These calculated values have been blurred a little, so none is exact

crystal, symmetry, case, method, remark, result
alpha-tin monoxide, -, nearest-neighbor V(O)–F(O) pair, approximate HSE06, -, binding energy for (F(O)–V(O))^3+ from F(O)^1+ + V(O)^2+ (energy released on pairing) -0.25 eV
GeO2, P3121, "Ar migration by the interstitial mechanism, α-quartz, charge 0", approximate HSE06, -, migration barrier along [0 0 1] 0.25 eV
ordered Si0.5Ge0.5, F-43m, "Al hopping between interstitial positions, ordered zinc-blende, charge state +1", approximate r2SCAN, "At the highest saddle the closed shell isn't the lowest electronic state; If the spin changes on the way, to 2 unpaired electrons, the barrier in r2SCAN could be as low as 1.22 eV", barrier to long-range migration in three dimensions 1.63 eV
monoclinic hafnium oxide, P2_1/c, nearest-neighbor Nb(Hf)–Ca(Hf) pair, approximate HSE06, -, binding energy for (Ca(Hf)–Nb(Hf))^3- from Ca(Hf)^2- + Nb(Hf)^1- (energy released on pairing) -0.16 eV
monoclinic gallium oxide, -, nearest-neighbor Zr(Ga)–N(O) pair, approximate HSE06, -, binding energy for (N(O)–Zr(Ga))^0 from N(O)^1- + Zr(Ga)^1+ (energy released on pairing) 0.68 eV
aluminum nitride (AlN), P6_3mc, "Ca hopping between interstitial positions, wurtzite, charge state +2", approximate r2SCAN, -, (0 0 1) in-plane migration barrier 0.9 eV
α-Al2O3, R-3c, C on Al's site next to Si on Al's site, approximate HSE06, -, binding energy for (C(Al)–Si(Al))^2+ from C(Al)^1+ + Si(Al)^1+ (energy released on pairing) 0.12 eV
hexagonal boron nitride, -, nearest-neighbor C(N)–B(N) pair, approximate HSE06, -, binding energy for (B(N)–C(N))^2- from B(N)^1- + C(N)^1- (energy released on pairing) -1.33 eV
c-silicon, -, nearest-neighbor Cl(i)–Te(Si) pair, approximate HSE06, Te_Si–Cl_i(+3) is lower with its parts further apart; at or just beyond a band edge in HSE06, (3+/1+) thermodynamic transition level above the valence band edge -0.56 eV
4H-silicon carbide, -, nearest-neighbor N(i)–N(i) pair, approximate HSE06, the host may rearrange around N_i–N_i(+2); N_i can rearrange into a lower defect, binding energy for (N(i)–N(i))^2+ from N(i)^1+ + N(i)^1+ (energy released on pairing) 3.63 eV
diamond (carbon), -, nearest-neighbor Mg(C)–Ge(C) pair, approximate HSE06, -, binding energy for (Ge(C)–Mg(C))^0 from Ge(C)^0 + Mg(C)^0 (energy released on pairing) 2.97 eV
m-zirconia, -, nearest-neighbor Hf(Zr)–Ca(Zr) pair, approximate HSE06, -, binding energy for Fermi energy at mid-gap (energy released on pairing) 0.09 eV
IGZO (InGaZnO4), P2/m, "nearest-neighbor Hf(In)–Al(Zn) pair, atomically ordered alloy", approximate HSE06, -, binding energy for Fermi energy at the valence band edge (energy released on pairing) 0.05 eV
GaAs, F-43m, "Ge migration by the interstitial mechanism, zinc-blende, charge +2", approximate HSE06, -, barrier to long-range migration in three dimensions 1.6 eV
C-type yttrium oxide, -, nearest-neighbor N(O)–Ge(Y) pair, approximate HSE06, Ge_Y–N_O(+5) may not be converged, binding energy for Fermi level at the host's own trapped hole's level (energy released on pairing) 0.02 eV
lanthanum aluminate (LaAlO3), R-3c, "Ta hopping between interstitial positions, rhombohedral, charge state +5", approximate r2SCAN, "In r2SCAN a form with the displaced host atom further from the guest, or the host further rearranged, lies up to 0.7 eV below the lowest compact form", barrier to long-range migration in three dimensions 3.98 eV